Approximate values from a learned model for possibly hypothetical materials (not first-principles results):

With ML-DFT (r2SCAN), we obtain for hexagonal Zn2In3PtY3 [P-62m, No. 189] an intraband plasma frequency of 3.27 eV.

Calculations on the (103) face of tetragonal Zr2Ge [I4/mcm, No. 140] with ML-DFT (r2SCAN) yield a WF of 3.68 eV.

With ML-r2SCAN and HSE06, we obtain for monoclinic Be2As2O7 [C2/c, No. 15] a static dielectric constant of 6.6.

With ML-DFT (r2SCAN), we obtain for monoclinic SmSbS3 [P21/c, No. 14] a formation energy of -1.32 eV/atom.

Calculations on cubic HfFe3 [Pm-3n, No. 223] with ML-DFT (r2SCAN) yield a mean linear CTE at 300 K of 9.3 ppm/K.

Calculations on tetragonal Cu3CsS4 [I-42m, No. 121] with ML-r2SCAN+rVV10 (remark: without LO-TO splitting) yield an ω_max(Γ) of 384 1/cm.

Calculations on the (010) surface of Lu(OH)3 [Pmna] (from the bulk band edges) with ML-hybrid DFT (HSE06) yield an ionization energy of 6.48 eV.

Calculations on amorphous Ge0.85Se0.09Sb0.06 with ML-r2SCAN+rVV10 (remark: a learned potential made the glass) yield an energy of formation from the elements of 0.16 eV/atom.